Machine-learning estimates, not calculations

Crystal	Symmetry	System	Theory	Remark	Result
alpha-Al2O3	-	extra, interstitial Cl atom beside Ca substituting for Al	estimated HSE06	-	binding energy (positive if they attract) (Fermi level at the conduction band's bottom) 0.3 eV
zinc-blende GaAs	-	Ga on As's site next to K on Ga's site	ML-estimated HSE06	-	binding energy (positive if they attract) (Fermi level at the valence band's top) 1.4 eV
4H-SiC	-	nearest-neighbor pair of an extra, interstitial nickel atom and gallium in place of one silicon atom	estimated HSE06	-	fixed-charge binding energy (q = 0) 0.84 eV
monoclinic HfO2	-	+2 state of Pd_int	estimated HSE06	-	migration barrier 3.7 eV
anatase (TiO2)	-	nearest-neighbour pair of Ga on the Ti sublattice and the Cu-on-Ti substitution	estimated HSE06	-	pair binding energy at total charge -4 -0.13 eV
WSe2	P63/mmc	Zr on interstitial sites carrying total charge +1, bulk 2H	estimated HSE06	-	migration barrier 1.83 eV
ZrO2	P21/c	migration of interstitial germanium, monoclinic, charge -2	estimated r2SCAN	-	activation energy for migration 1.98 eV
wurtzite GaN	P63mc	single Br atom replacing N and the Fe_Ga substitutional defect side by side	ML-HSE06	shallow levels aren't counted	transition level above valence band (+2/+1) 1.28 eV
hexagonal La2O3	-	Y on La's site next to interstitial Mn	ML-HSE06	-	binding energy (attraction positive) for Y_La(0) + Mn_i(0) → Y_La–Mn_i(0) 0.25 eV
beta-Si3N4	P63/m	Ga_Si substitutional defect with Hf substituting for Si as its nearest neighbour	ML-estimated HSE06	-	association energy for Ga_Si(-1) + Hf_Si(-2) → Ga_Si–Hf_Si(-3) -0.88 eV
Si	Fd-3m	interstitial vanadium diffusion, diamond-cubic, q = -1	ML-predicted r2SCAN	-	migration barrier 1.42 eV
C	Fd-3m	nearest-neighbor pair of an O_C substitution and chlorine substituting for carbon	surrogate HSE06	shallow levels aren't counted	transition level above valence band (+1/0) 3.56 eV
α-quartz SiO2	P3221	V_Si vacancy beside N replacing an O atom	estimated HSE06	shallow levels aren't counted	transition level above valence band (+1/0) 2.85 eV
wurtzite ZnO	-	C on O's site next to a vacancy of Zn	estimated HSE06	-	complex binding energy for total charge -2 0.4 eV
w-AlN	-	As in place of one N atom paired with Y in place of one Al atom	estimated HSE06	-	binding energy (positive if they attract) (As_N(+3) + Y_Al(0) → As_N–Y_Al(+3)) 0.81 eV
CdTe	-	diffusing P interstitials in charge state +5, zinc-blende	ML-r2SCAN	-	migration barrier 1.75 eV